# Estimates from a network trained on simulations for real and hypothetical materials

Task: estimate the ML-HSE result for orthorhombic Hf₃O₂S₄ (Pnnm, no. 58).
Answer: high-frequency dielectric constant 6.58

Task: estimate the ML-HSE result for Ca3MgCdO5 (P21).
Answer: high-frequency dielectric constant 3.58

Q: What does ML-HSE give for monoclinic KPaGeO₅ (C2/c, no. 15)?
A: The high-frequency dielectric constant is 3.15.

Q: What does ML-HSE give for Li2MnF6 (R3)?
A: The high-frequency dielectric constant is 2.38.